# Values estimated by a neural network for real and hypothetical materials (not calculations)

* Pd6RhNi5 in Cmmm, #65: ML-r2SCAN absorption of a small sphere in water (700 to 1350 nm) 3.1 μm²/μm³
* IrGaY6La6Sr4 in I212121, #24: ML-r2SCAN absorption of a small sphere in water (700 to 1350 nm) 5.7 μm²/μm³
* SrYB3Pd18Au2 in Imm2: ML-r2SCAN absorption of a small sphere in water (700 to 1350 nm) 5.2 μm²/μm³
* Al4InNi5 in P4/mmm, #123: ML-r2SCAN absorption of a small sphere in water (700 to 1350 nm) 10 μm²/μm³